ML-r2SCAN + SOC predicts that C11H16S2O2SnW (P-1, triclinic) has a CB spin splitting of 0.0 meV. ML-r2SCAN + SOC predicts that Li3Ba2PaS6 (C2/m, monoclinic) has a CB spin splitting of 0.0 meV. ML-r2SCAN + SOC predicts that BaY5O7F3 (Cmc2_1, orthorhombic) has a CB spin splitting of 0.0 meV. ML-r2SCAN + SOC gives Ga2Se2O (I41md) a CB spin splitting of 0.1 meV. ML-r2SCAN + SOC gives MgHf(SeO4)3 (R3c, rhombohedral) a CB spin splitting of 0.0 meV. ML-r2SCAN + SOC predicts that LiInCl4 (P2_1/c, monoclinic) has a CB spin splitting of 0.0 meV. ML-r2SCAN + SOC gives Ba3GeSe5 (I4/mcm, tetragonal) a CB spin splitting of 0.0 meV. ML-r2SCAN + SOC gives AuCrSe2 (I-42m, tetragonal) a CB spin splitting of 0.3 meV.